Rough figures, taken from calculations and perturbed at random.

The approximate r2SCAN number for the free energy of segregation to grain boundaries of P dissolved in Mo at 600 K is about -1.96 eV.
Evaluating the transition level below conduction band (0/-1) for the Zr–vacancy complex (Zr<sub>Hf</sub>–Vac<sub>O</sub>) in hafnium oxide (Pca2<sub>1</sub>, no. 29) with approximate HSE06 gives about 1.0 eV.
The value we adopt for the approximate r2SCAN migration barrier (along [0 0 1]) of interstitial P diffusion in β-silicon nitride (q = +1) is about 0.32 eV.
With the approximate r2SCAN functional, the segregation energy at the deepest site for Sn dissolved in Co at 400 K works out to about -1.43 eV.
Modelling Si0.625Ge0.375/Ge on Ge(001) with approximate HSE06 + SOC, one finds that the hole barrier from the first layer into the second is about -0.40 eV.
The approximate r2SCAN with HSE06 band edges hole barrier for the MoNi<sub>3</sub>/InAlP<sub>2</sub>(001) contact (remark: this method failed its lab check) is about 0.7 eV.
When the Ca–Mg complex (Ca<sub>Zr</sub>–Mg<sub>Zr</sub>) in monoclinic zirconia is treated with approximate HSE06, the binding energy (positive if they attract) (Ca_Zr(-2) + Mg_Zr(-2) → Ca_Zr–Mg_Zr(-4)) is about -0.3 eV.
